Predictions of a model fitted to DFT for materials that may not exist (not simulated directly):

Q: What does ML-r²SCAN with HSE06 band edges give for Ni on Ta's site in Ta2Pd3Se8 [Pbam] (in the growth that favours it most) (remark: further charges may be stable)?
A: The formation energy with the Fermi level at midgap is 1.91 eV.